Estimated by a model fitted to DFT

| compound | space group | system | theory | result |
|---|---|---|---|---|
| monoclinic HfZrO4 | Pc | complex of germanium incorporated on the hafnium sublattice and yttrium incorporated on the hafnium sublattice, atomically ordered alloy | surrogate HSE | complex binding energy for neutral pair from neutral constituents (energy released on pairing) 0.44 eV |
| A-type La2O3 | - | complex of lithium incorporated on the lanthanum sublattice and an interstitial lithium atom | ML-HSE | complex binding energy for n-type limit, EF = Ec (energy released on pairing) 0.46 eV |